Estimates for ideal, clean interfaces

We ran ML-estimated r2SCAN+rVV10 on the TaN(100) [Fm-3m]/BaSe(100) [Fm-3m] interface (remark: this method failed a lab check: work of separation) and found that its interface separation energy is 0.8 J/m^2. We ran ML-estimated r2SCAN+rVV10 on the MgIn2S4(100) [Fd-3m]/BaMoO4(112) [I4_1/a] interface and found that its interface separation energy is 0.6 J/m^2. We ran ML-estimated r2SCAN+rVV10 on the GdScO3(001) [Pnma]/YFeO3(001) [Pnma] interface and found that its interface separation energy is 3.5 J/m^2. When the RbMnF3(100) [Pm-3m]/InP(100) [F-43m] interface is calculated with ML-estimated r2SCAN+rVV10, the interface separation energy is 0.9 J/m^2. We ran ML-estimated r2SCAN+rVV10 on the CuBSe2(101) [I-42d]/WO3(001) [P4/nmm] interface and found that its interface separation energy is 0.6 J/m^2. We ran ML-estimated r2SCAN+rVV10 on CuZn(110) on a SrVO3(110) substrate (remark: this method has passed no lab check, and failed one on pairs that react) and found that its work of interfacial separation per unit area is 0.9 J/m^2. We ran ML-estimated r2SCAN+rVV10 on P42/mnm TiO2(101) on C2/c CaGa4O7(100) and found that its interface separation energy is 2.1 J/m^2. When the Nb(111) [Im-3m]/ScPt3(111) [Pm-3m] interface is calculated with ML-estimated r2SCAN+rVV10, the interface separation energy is 4 J/m^2. We ran ML-estimated r2SCAN+rVV10 on the TaSi2(10-10) [P6_422]/CdO(100) [Fm-3m] interface (remark: this method failed a lab check: work of separation) and found that its interface separation energy is 2.2 J/m^2. When the SrTiO3(100) [Pm-3m]/CaZrO3(100) [Pnma] interface is calculated with ML-estimated r2SCAN+rVV10, the interface separation energy is 1.5 J/m^2. We ran ML-estimated r2SCAN+rVV10 on the Nb4AlC3(0001) [P6_3/mmc]/ZnO(10-10) [P6_3mc] interface (remark: this method failed a lab check: work of separation) and found that its interface separation energy is 3 J/m^2. We ran ML-estimated r2SCAN+rVV10 on the W5Si3(110) [I4/mcm]/InI(010) [Cmcm] interface (remark: this method failed a lab check: work of separation) and found that its interface separation energy is 1.2 J/m^2. We ran ML-estimated r2SCAN+rVV10 on the Ti2AlN(0001) [P6_3/mmc]/B6P(01-12) [R-3m] interface (remark: this method failed a lab check: work of separation) and found that its interface separation energy is 5.2 J/m^2. We ran ML-estimated r2SCAN+rVV10 on Fd-3m Fe3O4(100) on I-42m Cu2CdGeSe4(001) (remark: this method failed a lab check: work of separation) and found that its interface separation energy is 0.8 J/m^2. We ran ML-estimated r2SCAN+rVV10 on the CrO2(101) [P4_2/mnm]/TaBO4(110) [I4_1/amd] interface (remark: this method failed a lab check: work of separation) and found that its interface separation energy is 1.7 J/m^2. When R-3m CuAlO2(01-12) on Pnma SrZrO3(001) is calculated with ML-estimated r2SCAN+rVV10, the interface separation energy is 1.6 J/m^2. When the YbIn(111) [Pm-3m]/ThIr5(0001) [P6/mmm] interface is calculated with ML-estimated r2SCAN+rVV10, the interface separation energy is 4.3 J/m^2. We ran ML-estimated r2SCAN+rVV10 on the KNiF3(100) [Pm-3m]/Li2O(111) [Fm-3m] interface and found that its interface separation energy is 1 J/m^2. We ran ML-estimated r2SCAN+rVV10 on R-3m Bi3Se4(0001) on R-3m Ca2AsI(0001) (remark: this method failed a lab check: work of separation) and found that its interface separation energy is 0.2 J/m^2. When the Bi2Ti4O11(20-1) [C2/c]/YOF(0001) [R-3m] interface is calculated with ML-estimated r2SCAN+rVV10, the interface separation energy is 0.5 J/m^2. We ran ML-estimated r2SCAN+rVV10 on the ZrIr3(100) [Pm-3m]/LaRu2(111) [Fd-3m] interface and found that its interface separation energy is 3.9 J/m^2. We ran ML-estimated r2SCAN+rVV10 on Pm-3m SrMg(100) on P4/nmm TmOI(001) (remark: this method failed a lab check: work of separation) and found that its interface separation energy is 0.8 J/m^2. When the Nb3Si2(110) [P4/mbm]/TiSi(001) [Pnma] interface is calculated with ML-estimated r2SCAN+rVV10, the interface separation energy is 3.8 J/m^2. We ran ML-estimated r2SCAN+rVV10 on the Hf(10-11) [P6_3/mmc]/V3B2(201) [P4/mbm] interface and found that its interface separation energy is 4.6 J/m^2.